At the ML-r2SCAN+rVV10 with HSE06 band edges level, the CaTiO3(100)/Zn(0001) interface shows a φ_Bn of 0.19 eV.
According to ML-DFT (r2SCAN), Ta5MnBeSi3B5 [I-42m] has a formation enthalpy of -0.62 eV atom⁻¹.
According to ML-DFT (r2SCAN), W alloyed with Ba (T = 500 K) has a grain boundary segregation free energy of -3.08 eV.
At the ML-r2SCAN+rVV10 with HSE06 band edges level, a cadmium substitutional on potassium (Cd_K) in K1 Sb1 Se6 Zr2 [P-31m] (remark: further charges may be stable) shows a trap level E_t − E_v (0/-) of 1.26 eV.
At the ML-DFT-PBEsol level, the (0001) surface of ScIr3Te2 [P-3m1] shows a work function of 4.38 eV.
According to ML-DFT (r2SCAN), B in Rh at 600 K has a grain boundary segregation free energy of -1.18 eV.
At the ML-DFT (r2SCAN) level, the (110) face of Co5 Fe3 Pr2 U4 [Cmmm] shows a surface energy of 1.48 J/m².
According to ML-r2SCAN+rVV10, Bi2 Cs2 Hg1 Na2 [R-3m] has an estimated bandgap energy of 0.66 eV.
At the ML-r2SCAN+rVV10 with HSE06 band edges level, the LaPO4(010)/Tl(0001) interface shows a φ_Bn of 3.06 eV.
According to ML-DFT (r2SCAN), a neutral vacant zinc site (Va_Zn) in Hg5 In1 Se8 Tl1 Zn2 [P2/m] (Zn-rich) has a defect formation enthalpy ΔH_f of 2.34 eV.
According to ML-r2SCAN+rVV10 with HSE06 band edges, a tetragonal ZrH2(101)/kesterite-type Cu2ZnSnS4(100) Schottky contact (remark: this method failed a lab check) has a φ_Bn of 0.47 eV.
According to ML-DFT (r2SCAN), the (001) face of Co1 Ga1 Mg2 [P4/mmm] has a surface energy of 0.94 J/m².
At the ML-r2SCAN+U level, As1 Co2 Ni1 O6 [R3] shows a m_e* of 7.0 m₀.
According to ML-DFT (r2SCAN), non-crystalline Ti0.48Si0.32La0.2O1.734N0.111 (remark: a learned potential made the glass) has a formation energy per atom of -3.02 eV atom⁻¹.
At the ML-r2SCAN+rVV10 level, Eu1 Mo1 Te1 [P4/nmm] shows a mean linear CTE at 300 K of 12.5 ppm/°C.
According to ML-DFT (r2SCAN), MgYPtSi3 [Imm2] has a plasma frequency ω_p of 3.81 eV.
According to ML-hybrid DFT (HSE06), Ba2AtClF2 [P4mm] has an estimated bandgap energy of 4.89 eV.
At the ML-DFT (r2SCAN) level, Hg in Ni at 550 K shows a grain boundary segregation free energy of -0.81 eV.
At the ML-DFT (r2SCAN) level, As1 Au12 Sc2 Sr1 V2 [F-43m] shows a formation enthalpy of -0.40 eV atom⁻¹.
At the ML-hybrid DFT (HSE06) level, a neutral vacant selenium site (Va_Se) in Hg1 Li2 S3 Se1 Si1 [Cm] (Se-rich) shows a defect formation enthalpy ΔH_f of 2.09 eV.
At the ML-r2SCAN+U level, F10 O2 Te3 V5 [P2/c] shows an estimated bandgap energy of 0.06 eV.
According to ML-DFT (r2SCAN), LuTa3Ti3As2C5 [P63mc] has a formation enthalpy of -0.88 eV atom⁻¹.
According to ML-r2SCAN+D3, non-crystalline Ge32Sb68 (at.%) (remark: a learned potential made the glass) has an estimated band gap excluding tail states of 1.04 eV.
According to ML-DFT (r2SCAN), As1 Ni3 Si2 [P6_3/mmc] has a formation enthalpy of -0.32 eV atom⁻¹.
At the ML-DFT (r2SCAN) level, Ca2 Ir1 Mg4 Pt3 [P-4m2] shows a bulk elastic modulus of 86 GPa.
According to ML-DFT (r2SCAN), a-Fe87B5P8 (at.%) (remark: a learned potential made the glass) has a formation energy per atom of 0.02 eV atom⁻¹.
According to ML-r2SCAN+rVV10 with HSE06 band edges, monolayer SnS2 on PdTe2 (remark: this method failed a lab check) has a φ_Bn of 0.26 eV.
According to ML-DFT (r2SCAN), the interchange of one Ge atom and one Cu atom in ordered CuGe0.5Sn0.5S2 [I-42m] (charge: 0) has a formation energy of a pair of neighbouring anti-site defects of 1.11 eV.
According to ML-r2SCAN and HSE06, Ag2 Ba1 F8 Pb1 [P-1] has a clamped-ion dielectric permittivity ε(∞) of 2.86.
According to ML-DFT (r2SCAN), ordered Al0.25In4.75Se5.75S2.25 [Cm] has a high-frequency dielectric constant ε_∞ (r2SCAN) of 6.02.
At the ML-r2SCAN+rVV10 level, non-crystalline (Ta2O5)0.408(ZnO)0.38(HfO2)0.211 (remark: a learned potential made the glass) shows a mass density ρ_m of 7.73 g/cm3.
At the ML model of the study of adsorption in HSE06+D4 (starting from r2SCAN's structures) level, the (110) face of Ga1 Ir1 Pd1 Sc1 [I-4m2] shows an E_ads of OH (HSE06+D4) of -1.33 eV.